PmMn2O6 (space group P-31m), (0001) slab; ML-DFT (r2SCAN); WF: 4.57 eV
a-Si34.7Al3.9O33.8N27.6; ML-DFT (r2SCAN) (remark: a learned potential made the glass); static k value: 6.30
In8(BH4)I7 (space group F-43m); ML-r²SCAN and r²SCAN+rVV10; static dielectric constant ε0: 21.6
β-AlIn0.25Ga0.75O3/β-(In0.25Ga0.75)2O3 interface (substrate: β-Al1.25In0.25Ga0.5O3(−201)); an ML model of a dielectric-dependent hybrid with spin–orbit coupling (remark: this method failed a lab check); valence band offset (β-AlIn0.25Ga0.75O3 relative to β-In0.5Ga1.5O3): -0.42 eV
C10H12Cu2N10O2 (space group P21/c); ML-r²SCAN+rVV10; bulk modulus B0: 19.9 GPa
In0.125Ga0.875As0.6875P0.3125/GaAs interface (substrate: Ge(110)); ML-HSE06 with spin–orbit coupling (remark: this method failed a lab check); conduction band offset (GaAs relative to In0.125Ga0.875As0.6875P0.3125): -0.02 eV
LiThSc3NbN (space group P63/mmc); ML-DFT (r2SCAN); electron-phonon resistivity at 300 K: 91 μΩ cm
PtTe2 monolayer on a Ru(0001) electrode; ML-r²SCAN+rVV10; unrelaxed work of separation W_sep: 1.93 J/m^2